Crystal  Space group  Method  Imaginary part of the interband dielectric function at 3 eV
Co2PtSi4  R-3m  ML-DFT (r2SCAN)  9.8
Au5GaSn  P4/mmm  ML-DFT (r2SCAN)  7.24
Ta15Mo  Pm-3m  ML-DFT (r2SCAN)  16.3
Sr2Pt3Fe  R-3m  ML-DFT (r2SCAN)  9.7
AgAu4Ca2Ga3  P-4m2  ML-DFT (r2SCAN)  4.86
Ca2Ni4InSn3  P-4m2  ML-DFT (r2SCAN)  7.56
Pt3Al2Ge  Cmcm  ML-DFT (r2SCAN)  10.1
Nb13Sc2Y  Amm2  ML-DFT (r2SCAN)  17.3
Ag3PdPt2  P4/mmm  ML-DFT (r2SCAN)  10.1
HfZn4Zr  F-43m  ML-DFT (r2SCAN)  10.3
Fe5Pd3  Cmmm  ML-DFT (r2SCAN)  13.5
BiLa5Sn2  I4/mcm  ML-DFT (r2SCAN)  10.7
Al7Ni2Sr3  Fmm2  ML-DFT (r2SCAN)  12.5
CoNiPt2Ru2  R-3m  ML-DFT (r2SCAN)  16.8
V3W3Zr2  Immm  ML-DFT (r2SCAN)  19.4
AcCsTe4Th2  R-3m  ML-DFT (r2SCAN)  2.04
As3Ca2MgRh4  P-4m2  ML-DFT (r2SCAN)  9.3
CoFeZn4  P-3m1  ML-DFT (r2SCAN)  15.5
AuIn8  I4/mmm  ML-DFT (r2SCAN)  4.60
Y3Al3Cu2Ga  P-62m  ML-DFT (r2SCAN)  14.6
AuPt6Sn  P4/mmm  ML-DFT (r2SCAN)  12.5
MoNiTi6  Cmmm  ML-DFT (r2SCAN)  18.9
N3Nb4Sn  P63/mmc  ML-DFT (r2SCAN)  11.6
SiY3  Pm-3m  ML-DFT (r2SCAN)  11.0
TaCrZnC  P63mc  ML-DFT (r2SCAN)  15.1
Ru4TaZr3  Pmmm  ML-DFT (r2SCAN)  22.5
Al4La6Pt2SiZn  Pm-3m  ML-DFT (r2SCAN)  11.2
AsBi2SeY4  P2/m  ML-r2SCAN+rVV10  10.6
Cd2NiRuW10  Imm2  ML-DFT (r2SCAN)  21.9
B3CrGa3  Cmcm  ML-DFT (r2SCAN)  21.2
HfMn3Si4  Pm  ML-DFT (r2SCAN)  15.3
Gd4OZn  Cmcm  ML-DFT (r2SCAN)  8.4